CuRh2S4 in I41/amd was studied in ML-r2SCAN meta-GGA, where its estimated band gap equals 0.00 eV.
The (112) facet of Fr8Mo3PtSe12Cl4 in I4mm (from the bulk band edges) was studied in ML-HSE06 hybrid DFT, where its ionization energy equals 4.78 eV.